Rough figures, taken from calculations and perturbed at random.

Evaluating the transition level above valence band (0/-1) for P on Se's site next to P on Se's site in 2H-WSe2 (P63/mmc) (remark: P_Se–P_Se(0) has its parts in two layers; P_Se–P_Se(-1) has its parts in two layers) with approximate r²SCAN gives -0.3 eV.
The entry for Ca on Al's site next to Si on Al's site in α-Al2O3 (R-3c) (remark: some electrons of Ca_Al–Si_Al(-4) may be the host's own; the host may rearrange around Ca_Al–Si_Al(-4)) records the approximate r²SCAN transition level above valence band (-2/-4) as about 7.67 eV.
What does approximate HSE06 give for the transition level above valence band (0/-1) of the Sn–Cu complex (Sn_Ga–Cu_Ga) in ZB GaAs? about 0.32 eV.
In the approximate PBE0 description of F on O's site next to N on O's site in HfO2 (Pca21), the transition level above valence band (+2/+1) is about 2.1 eV.
When the Li–vacancy complex (Li_i–V_Ge) in diamond-cubic Ge (Fd-3m, No. 227) (remark: the atom fills the vacancy) is treated with approximate HSE06, the transition level above valence band (-1/-2) is 0.6 eV.
If approximate HSE06 is used for the Mn–B complex (Mn_Ga–B_Ga) in hexagonal GaN, the resulting transition level above valence band (0/-1) is 1.86 eV.
For reference, the approximate r²SCAN transition level above valence band (+1/-1) for the H interstitial in h-BN is 2.48 eV.
For Hf on Al's site next to interstitial H in θ-Al2O3 (C2/m), the transition level above valence band (+2/0) expected from approximate r²SCAN is about 2.53 eV.
System: Nb on Sn's site next to a vacancy of Sn in rutile SnO2 (P42/mnm) (remark: Nb_Sn–v_Sn can rearrange into a lower defect); functional: approximate r²SCAN; transition level above valence band (-2/-3): 1.44 eV.
For the transition level above valence band (+4/+2) for the N–Al complex (N_O–Al_Ga) in InGaZnO4 (P2/m, No. 10, ordered alloy) (remark: Al_Ga–N_O(+4) has rearranged away from the named sites; Al_Ga–N_O(+4) may not be converged), the approximate PBE0 value is about 1.61 eV.
The approximate HSE06 data give the transition level above valence band (0/-2) for the O–Ti complex (O_i–Ti_Hf) in HfO2 (Pca21, No. 29) as 2.38 eV.
For the transition level above valence band (+1/0) for La on Hf's site in HfZrO4 (Pc, an ordered alloy) (remark: the host may rearrange around La_Hf(+1)), the approximate HSE06 value is 1.03 eV.
The transition level above valence band (+1/0) obtained with approximate PBE0 for the Si–In complex (Si_Hf–In_Hf) in monoclinic HfO2 (remark: the host may rearrange around In_Hf–Si_Hf(+1)) is about 0.65 eV.
According to approximate HSE06, the transition level above valence band (+2/+1) for the Sr–F complex (Sr_Hf–F_O) in monoclinic HfO2 (remark: the host may rearrange around F_O–Sr_Hf(+2); a lower state of F_O–Sr_Hf(+2) may be missing; the host may rearrange around F_O–Sr_Hf(+1)) equals 0.6 eV.
The transition level above valence band (+4/+2) obtained with approximate HSE06 for a tellurium divacancy (V_Te–V_Te) in sphalerite ZnTe (remark: v_Te–v_Te can rearrange into a lower defect) is 0.69 eV.
The transition level above valence band (+2/+1) that approximate PBE0 assigns to La on Zr's site next to a vacancy of O in monoclinic ZrO2 (P21/c) is about 0.70 eV.
